All results below come from a machine-learned surrogate that estimates what the named method would give; none is a calculation or measurement. Some random noise has been added.

With ML-estimated HSE06, the pair binding energy for Bi occupying one O site and an extra Zn atom between lattice sites in adjacent positions in the α-quartz SiO2 lattice (remark: all defects neutral) is 3.51 eV.
In ML-estimated HSE06, the defect-pair binding energy (all species neutral, positive for attraction) associated with the nearest-neighbour pair of Hf at an interstitial site and one W atom in an interstitial position in hexagonal La2O3 is 0.1 eV.
The ML-estimated HSE06 data give the binding energy (neutral pair relative to its separate neutral parts, positive if bound) for the nearest-neighbour pair of the Sr-on-Al substitution and the Pd-on-Al substitution in wurtzite AlN as about 0.8 eV.
Method: ML-estimated HSE06; property: pairwise binding energy; structure: a complex of a single Au atom replacing Cd and one Fe atom in an interstitial position at nearest-neighbour separation in CdTe (F-43m) (remark: all defects neutral); value: about 1.68 eV.
When the nearest-neighbour configuration of one Ca atom in place of a host Be atom and one P atom in place of a host O atom in wurtzite BeO is treated with ML-estimated HSE06, the pair dissociation energy (energy needed to split the neutral pair into isolated neutral defects) is 0.4 eV.
In the ML-estimated HSE06 description of interstitial B paired with substitutional O on the N site at nearest-neighbour distance in wurtzite AlN (remark: all defects neutral), the binding energy is 0.8 eV.
Q: What is the ML-estimated HSE06 defect-pair binding energy (all species neutral, positive for attraction) for bulk 2H-WSe2 containing the Co-on-W substitution and the H interstitial as nearest neighbours? A: about 1.6 eV.
Next is the nearest-neighbour pair of a single S interstitial and a single Pt atom replacing Y in bixbyite Y2O3, where ML-estimated HSE06 puts the neutral-state binding energy at 1.7 eV.
At the ML-estimated HSE06 level, the binding energy (separated minus paired, all defects neutral) for interstitial Ta directly beside an interstitial Sc atom in ZnSe (F-43m) is about 1.4 eV.
Within the ML-estimated HSE06 approximation, the defect binding energy (pair and separate parts all uncharged, positive means bound) for an interstitial Pd atom immediately neighbouring H at a site normally held by O in Al2O3 (C2/m) takes the value 4.51 eV.
Next is SiO2 with N on the O sublattice sitting right next to Br on the O sublattice, where ML-estimated HSE06 puts the neutral complex binding energy at 5.3 eV.
When the first-neighbour pair formed by the Cd_Cu substitutional defect and a vacant O site in cuprite Cu2O is treated with ML-estimated HSE06, the pair dissociation energy (energy needed to split the neutral pair into isolated neutral defects) is 0.6 eV.
Within ML-estimated HSE06, the neutral-pair binding energy for a single N atom replacing S as a nearest neighbour of the Zn monovacancy in zinc-blende ZnS comes to 0.0 eV.
Going by ML-estimated HSE06, the pair dissociation energy (energy needed to split the neutral pair into isolated neutral defects) for the first-neighbour pair formed by Zn at a site normally held by Y and the Cu-on-Y substitution in bixbyite Y2O3 should be 0.23 eV.
For hafnon, HfSiO4 with the N_O substitutional defect sitting right next to a single Co atom replacing Si, the pair stabilization energy (energy saved by combining two neutral defects into a neutral complex) expected from ML-estimated HSE06 is 1.87 eV.
